Surrogate-model predictions

β-Ga2O3, Cl_i-F_i pair by ML-HSE06 (remark: shallow levels aren't counted) → 0/-1 ionization level above the VBM 3.31 eV
monoclinic HfO2, P on O's site next to Zr on Hf's site by ML-HSE06 (remark: shallow levels aren't counted) → ε(+7/+5) referenced to the valence band edge 1.17 eV
θ-Al2O3, As on Al's site next to interstitial Cr by ML-estimated HSE06 (remark: shallow levels aren't counted) → +3/+2 thermodynamic level (from VBM) 1.94 eV
wurtzite GaN in P63mc, nearest-neighbor pair of an O atom at an interstitial site and As replacing a N atom by estimated HSE06 (remark: shallow levels aren't counted) → transition level above valence band (+1/0) 0.98 eV
α-quartz SiO2 in P3221, Sb substituting for Si with a single C atom replacing O as its nearest neighbour by surrogate HSE06 (remark: shallow levels aren't counted) → thermodynamic 0/-1 level above the valence band 4.74 eV
hexagonal La2O3, complex of Ag substituting for La and a Sr atom occupying a La site by ML-predicted HSE06 (remark: shallow levels aren't counted) → E(-1/-3) − E_VBM 1.42 eV
wurtzite ZnO, Cl on O's site next to interstitial Co by ML-estimated HSE06 (remark: shallow levels aren't counted) → ε(+3/+2) − E_V 0.7 eV
HfZrO4 in Pc, W on the Hf sublattice immediately neighbouring the Ge-on-Zr substitution, an ordered alloy by estimated HSE06 (remark: shallow levels aren't counted) → -3/-4 thermodynamic level (from VBM) 5.19 eV
zinc-blende GaP, Co at an interstitial site adjacent to the C interstitial by surrogate HSE06 (remark: shallow levels aren't counted) → energy of the +1/0 transition above the valence band top 0.97 eV
bulk 2H-MoS2, Ga on Mo's site next to interstitial K by ML-HSE06 (remark: shallow levels aren't counted) → -1/-2 charge-state transition energy above the VBM 0.7 eV
4H-SiC, 1NN complex of substitutional B on the Si site with the Se_Si substitutional defect by ML-predicted HSE06 (remark: shallow levels aren't counted) → location of ε(0/-1) above the valence band edge 2.6 eV
m-ZrO2, Nb occupying one Zr site next to the Mo_Zr substitutional defect by ML-estimated HSE06 (remark: shallow levels aren't counted) → (+1/0) level measured from the valence band maximum 3.77 eV
rutile SnO2, 1NN complex of a single I atom replacing O with Y substituting for Sn by ML-HSE06 (remark: shallow levels aren't counted) → transition level for +4/+2 relative to the VBM 0.49 eV
zinc-blende InP, Al_In-O_P complex by ML-HSE06 (remark: shallow levels aren't counted) → transition level above valence band (0/-1) 1.3 eV
2H-WSe2, nearest-neighbor pair of a W vacancy and a C atom occupying a Se site by ML-estimated HSE06 (remark: shallow levels aren't counted) → transition level above valence band (0/-1) 0.68 eV
bixbyite In2O3, complex of a C_O substitution and a tantalum atom occupying an indium site by ML-predicted HSE06 (remark: shallow levels aren't counted) → transition level above valence band (+4/+2) 1.86 eV
bixbyite Sc2O3, complex of the O vacancy and an extra, interstitial Cr atom by surrogate HSE06 (remark: shallow levels aren't counted) → transition level above valence band (+4/+3) 2.26 eV
wurtzite AlN in P63mc, extra, interstitial N atom beside a Mg_Al substitution by estimated HSE06 (remark: shallow levels aren't counted) → ε(-1/-2) − E_V 3.46 eV
cubic BN, Sc in place of one B atom paired with interstitial Cu by ML-predicted HSE06 (remark: shallow levels aren't counted) → energy of the +1/0 transition above the valence band top 4.62 eV
rock-salt MgO, As_O-La_Mg pair by ML-predicted HSE06 (remark: shallow levels aren't counted) → thermodynamic charge transition level (+3/+2) from the valence band 0.85 eV
rutile GeO2, nearest-neighbor pair of P at a Ge site and I at an O site by ML-estimated HSE06 (remark: shallow levels aren't counted) → +3/+2 ionization level above the VBM 0.01 eV
diamond, Mg on C's site next to interstitial Ni by ML-estimated HSE06 (remark: shallow levels aren't counted) → transition level above valence band (0/-1) 2.91 eV
hafnon (HfSiO4), Ba at a Si site paired with F on the O site by ML-HSE06 (remark: shallow levels aren't counted) → transition level above valence band (+1/0) 1.89 eV
diamond cubic silicon, substitutional Te dopant adjacent to vanadium in an interstitial position by ML-HSE06 hybrid DFT (remark: shallow levels aren't counted) → (+2/+1) defect level above the top of the valence band 0.3 eV